# Values estimated by a neural network for real and hypothetical materials (not calculations)

With ML-HSE06, we obtain for amorphous Sb45Sr37Y18 oxynitride with 32% N (remark: a learned potential made the glass) an estimated E<sub>g</sub> including tail states of 3.02 eV.